Source of all values: a machine-learned model estimating the named method's output, not calculations or measurements. Some random noise has been added.

The pair binding energy for SiGe, ordered as zinc blende (the real alloy is random) with a single C interstitial sitting right next to Sc on the Si sublattice (remark: all defects neutral), according to ML-HSE06, is 1.1 eV.
Within ML-HSE06, the binding energy (neutral pair relative to its separate neutral parts, positive if bound) for bulk 2H-WSe2 with F substituting for Se sitting right next to one Au atom in place of a host W atom comes to 2.1 eV.
We consider N substituting for O adjacent to the Hf interstitial in SnO, for which the ML-HSE06 binding energy (neutral pair relative to its separate neutral parts, positive if bound) is about 0.94 eV.
Based on ML-HSE06, the neutral complex binding energy for Co at an interstitial site paired with substitutional Sn on the Al site at nearest-neighbour distance in AlN (P63mc) is estimated at 0.3 eV.
The table lists the ML-r2SCAN interface segregation energy (referenced to the dopant inside the semiconductor, negative if the best interface site attracts it) for an interface between NiGe and SiGe(110) containing B at a site normally held by Si (remark: an idealized interface) as -0.7 eV.
In the case of the centre in HfZrO4 (Pc) resulting from the capture of an extra Zr atom between lattice sites by a vacancy left by a missing O atom (remark: all defects neutral), the defect-defect binding energy from ML-HSE06 is 0.8 eV.
Estimated relaxed separation work (lower of the values for leaving the impurity on the film or on the substrate) for the K(110)-on-TiSi(001) (FeB structure) interface carrying an amount of O equivalent to 1.14 ML (remark: not checked against measurements) (ML-r2SCAN): about 1.29 J/m².
With exchange and correlation described by ML-HSE06, the pair stabilization energy (energy saved by combining two neutral defects into a neutral complex) for the In_Si substitutional defect and a single Pd atom replacing Si side by side in zircon, ZrSiO4 is about 0.75 eV.
